Properties predicted by machine learning for possibly hypothetical materials:

With ML-r2SCAN shifted to the HSE06 gap, we obtain for Ca2SiO3Br2 (I4/m) an ideal solar cell efficiency η (thickness L = 0.5 μm, direct absorption) of 0.0 %.